- Y4BiS2 in Cmcm: ML-HSE06 predicted E_gap 0.0 eV
- bilayer Nb3Se8: ML-r2SCAN+rVV10 (remark: this method failed a lab check) work of separation W_sep 0.37 J/m²
- N2 Te1 in I4/mmm, (213) surface plane, from the bulk band edges: ML-r2SCAN ionisation energy 5.3 eV
- Ca1 Li2 Nb4 O8 in P2/m: ML-B3LYP predicted E_gap 2.3 eV
- La0.5Bi0.5Sc0.5In0.5O3/KTa0.75Nb0.25O3 on KTaO3(001): an ML model of a dielectric-dependent hybrid+SOC (remark: this method failed a lab check) CBM of KTa0.75Nb0.25O3 relative to La0.5Bi0.5Sc0.5In0.5O3 -1.4 eV
- Ga3 Nb2 Ni4 in C2/m, (113) surface plane: ML-r2SCAN work function φ 4.6 eV
- GaAs/Si1−xSnx (x = 0.03125) heterojunction, (110) orientation, at the in-plane lattice constant of Ge: ML-HSE06+SOC (remark: this method failed a lab check) VBM of GaAs relative to Si0.96875Sn0.03125 0.0 eV
- PtAl2 on Ge(110): ML-r2SCAN with HSE06 band edges (remark: this method failed a lab check) φBn 0.6 eV